a-SiO₂–Rh₃Pd interface / ML-DFT-r2SCAN (remark: a learned potential made the glass) / W_sep (unrelaxed) 0.5 J/m2
crystalline ZrC on amorphous ZrO2 / ML-DFT-r2SCAN (remark: a learned potential made the glass) / W_sep (unrelaxed) 2.1 J/m2
a-Al₂O₃–BiSi interface / ML-DFT-r2SCAN (remark: a learned potential made the glass) / W_sep (unrelaxed) 0.4 J/m2
a-ZrO₂–AuBi interface / ML-DFT-r2SCAN (remark: a learned potential made the glass) / W_sep (unrelaxed) 0.3 J/m2
a-ZrO₂–IrW interface, with 2 interfacial O atoms per nm² / ML-DFT-r2SCAN (remark: a learned potential made the glass) / W_sep (unrelaxed) 3.2 J/m2
a-HfO₂–Sr₃Mg interface, with 7 interfacial O atoms per nm² / ML-DFT-r2SCAN (remark: a learned potential made the glass) / W_sep (unrelaxed) 3.1 J/m2
crystalline Zr3TiC4 on amorphous ZrO2 with 7 O/nm² between them / ML-DFT-r2SCAN (remark: a learned potential made the glass) / W_sep (unrelaxed) 3.0 J/m2
a-ZrO₂–largely disordered PbTi interface / ML-DFT-r2SCAN (remark: a learned potential made the glass) / W_sep (unrelaxed) 1.9 J/m2
crystalline Mo3NbN4 on amorphous ZrO2 / ML-DFT-r2SCAN (remark: a learned potential made the glass) / W_sep (unrelaxed) 2.3 J/m2
a-Al₂O₃–crystalline OsRu interface / ML-DFT-r2SCAN (remark: a learned potential made the glass) / W_sep (unrelaxed) 1.4 J/m2
a-HfO₂–AlW interface, with 4.5 interfacial O atoms per nm² / ML-DFT-r2SCAN (remark: a learned potential made the glass) / W_sep (unrelaxed) 3.2 J/m2
a-HfO₂–Tl₃In interface / ML-DFT-r2SCAN (remark: a learned potential made the glass) / W_sep (unrelaxed) 0.3 J/m2
a-Al₂O₃–Pt₃Ag interface / ML-DFT-r2SCAN (remark: a learned potential made the glass) / W_sep (unrelaxed) 1.0 J/m2
a-ZrO₂–crystalline W₃Zr interface / ML-DFT-r2SCAN (remark: a learned potential made the glass) / W_sep (unrelaxed) 3.8 J/m2
a-HfO₂–crystalline HfMoC₂ interface / ML-DFT-r2SCAN (remark: a learned potential made the glass) / W_sep (unrelaxed) 2.0 J/m2
a-HfO₂–Ta₃Mg interface / ML-DFT-r2SCAN (remark: a learned potential made the glass) / W_sep (unrelaxed) 2.4 J/m2
a-SiO₂–crystalline tungsten carbide interface / ML-DFT-r2SCAN (remark: a learned potential made the glass) / W_sep (unrelaxed) 0.6 J/m2
a-HfO₂–CoRh interface / ML-DFT-r2SCAN (remark: a learned potential made the glass) / W_sep (unrelaxed) 1.9 J/m2
a-ZrO₂–Au₃Tl interface, with 4.5 interfacial O atoms per nm² / ML-DFT-r2SCAN (remark: a learned potential made the glass) / W_sep (unrelaxed) 2.4 J/m2
a-HfSiO₄–largely disordered Ag₃Ru interface, with 7 interfacial O atoms per nm² / ML-DFT-r2SCAN (remark: a learned potential made the glass) / W_sep (unrelaxed) 1.9 J/m2
a-Al₂O₃–barium monosilicide interface / ML-DFT-r2SCAN (remark: a learned potential made the glass) / W_sep (unrelaxed) 1.8 J/m2
a-Al₂O₃–crystalline Pb₃VN₄ interface / ML-DFT-r2SCAN (remark: a learned potential made the glass) / W_sep (unrelaxed) 0.9 J/m2
a-ZrO₂–Zr₃Mn interface / ML-DFT-r2SCAN (remark: a learned potential made the glass) / W_sep (unrelaxed) 4.0 J/m2
a-ZrO₂–YSi₃ interface / ML-DFT-r2SCAN (remark: a learned potential made the glass) / W_sep (unrelaxed) 2.1 J/m2